1. C12H21ClO3Si2 in P-1: ML-r2SCAN + SOC r²SCAN bandgap including SOC 4.39 eV
2. BaGd2O6Sn in C2/c: ML-r2SCAN + SOC r²SCAN bandgap including SOC 3.56 eV
3. HgCeF6 in P2/c: ML-r2SCAN + SOC r²SCAN bandgap including SOC 2.26 eV
4. CsSb3Th2 in P2_1/m: ML-r2SCAN + SOC r²SCAN bandgap including SOC 0.37 eV
5. CdGaP3 in P6_3mc: ML-r2SCAN + SOC r²SCAN bandgap including SOC 0.65 eV
6. ZrO(SeO4) in C2/c: ML-r2SCAN + SOC r²SCAN bandgap including SOC 3.52 eV
7. B2F7NO in P1: ML-r2SCAN + SOC r²SCAN bandgap including SOC 3.17 eV
8. VCoSn in F-43m: ML-r2SCAN + SOC r²SCAN bandgap including SOC 0.79 eV
9. B6Bi4O24Pb3Sr3 in P1: ML-r2SCAN + SOC r²SCAN bandgap including SOC 1.81 eV
10. cadmium metaphosphate in C2/m: ML-r2SCAN + SOC r²SCAN bandgap including SOC 4.64 eV
11. CaRb2Au3P2 in R-3m: ML-r2SCAN + SOC r²SCAN bandgap including SOC 0.62 eV
12. NaO6ScSi2 pyroxene: ML-r2SCAN + SOC r²SCAN bandgap including SOC 5.67 eV